Within ML-r²SCAN+U, Na3Rh(PO2)6 (R-3) is found to have an electron effective mass m_e* along the c direction of 7.3 m_e.
Cs2 Ge3 Hg1 Si6 (Cmcm, #63) was studied in ML-r²SCAN, where its electron effective mass m_e* along the c direction equals 0.47 m_e.
MgGeF6 (R-3) was studied in ML-r²SCAN+U, where its electron effective mass m_e* along the c direction equals 0.59 m_e.
Within ML-r²SCAN+rVV10, Al2 As4 Mg1 Sn1 (I-42m, #121) is found to have an electron effective mass m_e* along the c direction of 0.234 m_e.